Si5Sc (No. 63), (001) face
functional: ML-LDA
γ_surf: 1.23 J/m²

UFeReBiSeO12 (P1)
functional: ML-r²SCAN, quasi-harmonic to first order
direction-averaged linear expansion coefficient α_L(300 K) computed with the r2SCAN functional: 9.8 ×10⁻⁶ K⁻¹

film of La2Hf2O7 (110) (Fd-3m) on CuGaS2 (110) (I-42d)
functional: ML-r²SCAN+rVV10 with HSE06 band edges
valence band offset E_v(La2Hf2O7) − E_v(CuGaS2): -2.12 eV

CdZnTe2 (No. 160), Zn-site Al (Al(Zn))
functional: ML-r²SCAN+rVV10 with HSE06 band edges
remark: further charges may be stable
ε(+1/0) − E_v: 1.67 eV

two-layer NbO2I slab
functional: ML-r²SCAN+rVV10
remark: this method failed a lab check
W_sep: 0.267 J/m²

In0.625Ga0.375As/GaAs0.5Sb0.5 on InP(001)
functional: ML-HSE06 + SOC
remark: this method failed a lab check
valence band offset E_v(In0.625Ga0.375As) − E_v(GaAs0.5Sb0.5): -0.34 eV

SrYF6 (No. 166)
functional: ML-HSE06
estimated bandgap: 0.00 eV

SrTb2Se4 (No. 62), (100) face
functional: ML-r2SCAN
γ_surf: 0.56 J/m²